compound; space group; method; remark; result
Ga₅Ag₅Sr₂; Pmmm; ML-r2SCAN; -; bulk elastic modulus 69 GPa
bilayer MgB2Se6; -; ML-r2SCAN+rVV10; this method failed a lab check; separation work 0.264 J m-2